Surrogate-model predictions

Compound & Method & Remark & Work of separation W$_{sep}$ [J/m2] \\
\hline
Al(110) on V(110) & ML-estimated r²SCAN+rVV10 & - & 3.66 \\
Bi$_2$Ir$_2$O$_7$(100) on SrO(100) & ML-estimated r²SCAN+rVV10 & this method failed a lab check: work of separation & 1.04 \\
W(110) in contact with Ni$_2$B(112) (CuAl2 type) & ML-estimated r²SCAN+rVV10 & this method has passed no lab check, and failed one on pairs that react & 5.1 \\
tetragonal BaTiO$_3$(100) on BiI$_3$(01$\bar{1}$2) & ML-estimated r²SCAN+rVV10 & - & 0.42 \\
W$_2$B(001) on Ba$_4$As$_2$O(001) & ML-estimated r²SCAN+rVV10 & this method failed a lab check: work of separation & 1.7 \\
HoRh(110) on Rb$_2$Te(110) & ML-estimated r²SCAN+rVV10 & this method failed a lab check: work of separation & 0.76 \\
TaTe$_2$(20$\bar{1}$) on Cs$_2$TeBr$_6$(111) & ML-estimated r²SCAN+rVV10 & this method failed a lab check: work of separation & 0.24 \\
Hf(0001) on YF3(001) (β-YF3 structure) & ML-estimated r²SCAN+rVV10 & this method failed a lab check: a work of adhesion's change between two substrates & 1.35 \\
TiAl$_3$(001) on ZrB$_2$(11$\bar{2}$0) & ML-estimated r²SCAN+rVV10 & - & 3.92 \\
KBr(100) on Rb$_2$O(110) & ML-estimated r²SCAN+rVV10 & - & 0.41 \\
NdZn(100) on LaNi$_2$(111) & ML-estimated r²SCAN+rVV10 & - & 2.38 \\
WTe$_2$(001) on AgBr(111) & ML-estimated r²SCAN+rVV10 & this method failed a lab check: work of separation & 0.41 \\
Pnma Pt2Ge3(100) on Pmmm KAuO2(001) & ML-estimated r²SCAN+rVV10 & this method failed a lab check: work of separation & 0.41 \\
Bi$_2$Ru$_2$O$_7$(100) on SrAg$_5$(11$\bar{2}$1) & ML-estimated r²SCAN+rVV10 & - & 1.94 \\
I41/amd Sn(110) on P63/mmc Ti(10-10) & ML-estimated r²SCAN+rVV10 & - & 3.11 \\
AgMg(110) in contact with MgWO$_4$($\bar{1}$11) (wolframite type) & ML-estimated r²SCAN+rVV10 & this method failed a lab check: a work of adhesion's change between two substrates & 0.89 \\